Surrogate-model predictions

crystal; symmetry; case; theory; result
zinc-blende SiGe; F-43m; P_Si-Cr_i complex, an ordered alloy; ML-HSE06; reaction energy gain for P_Si(+1) + Cr_i(0) → P_Si–Cr_i(+1) 0.23 eV
germanium; -; indium replacing a germanium atom paired with a zinc atom occupying a germanium site; ML-predicted HSE06; binding energy associated with In_Ge(-1) + Zn_Ge(-2) → In_Ge–Zn_Ge(-3) -0.88 eV
HfO2; Pca21; Y_Hf-Ni_i complex; ML-estimated HSE06; binding energy (positive if they attract) (between neutral defects) 3.06 eV
2H-WS2; -; As_W-Sn_W pair; surrogate HSE06; binding energy of the -3 complex -0.89 eV
wurtzite BeO; -; W on Be's site next to interstitial H; surrogate HSE06; binding energy, neutral complex from neutral partners 3.87 eV
In0.5Ga0.5As, with In and Ga in alternate (001) planes (the real alloy is mostly random); -; Fe_In substitution paired with a Hf_Ga substitution; estimated HSE06; Fermi-level-dependent binding energy at mid-gap 0.31 eV
α-quartz SiO2; -; first-neighbour pair formed by interstitial Cu and interstitial Na; ML-HSE06; binding energy (attraction positive) for Cu_i(-1) + Na_i(+1) → Cu_i–Na_i(0) 1.8 eV
InGaZnO4; P2/m; V_O-Co_i complex, an ordered alloy; ML-HSE06; binding energy with the Fermi level at mid-gap -0.76 eV
θ-Al2O3; -; S at a site normally held by O adjacent to an interstitial Na atom; ML-predicted HSE06; binding energy of the +2 complex -0.34 eV
diamond; -; nearest-neighbour pair of B on the C sublattice and Sb at a site normally held by C; surrogate HSE06; energy lowering upon pairing, B_C(-1) + Sb_C(+1) + h⁺ → B_C–Sb_C(+1) 1.6 eV
wurtzite AlN; P63mc; 1NN complex of the V_N defect with K substituting for Al; ML-predicted HSE06; binding energy of the complex formed via K_Al(-2) + v_N(0) → K_Al–v_N(-2) 2.06 eV
4H-SiC; P63mc; F on the C site next to a C_i interstitial; ML-HSE06; binding energy (positive if they attract) (F_C(+1) + C_i(-1) → F_C–C_i(0)) 4.67 eV
hexagonal La2O3; P-3m1; Be on the La sublattice in the first coordination shell of a single Cu interstitial; surrogate HSE06; binding energy (attraction positive) for Be_La(-1) + Cu_i(+2) → Be_La–Cu_i(+1) 1.37 eV
diamond cubic Si; -; 1NN complex of substitutional Ag on the Si site with C occupying one Si site; estimated HSE06; reaction energy gain for Ag_Si(+1) + C_Si(0) → Ag_Si–C_Si(+1) 0.72 eV
bulk 2H-WSe2; -; Re_W-Co_i pair; ML-predicted HSE06; binding energy with the Fermi level at the valence band's top -0.51 eV
monoclinic ZrO2; P21/c; vacancy left by a missing Zr atom as a nearest neighbour of the Sr_Zr substitutional defect; estimated HSE06; binding energy in the neutral charge state 1.67 eV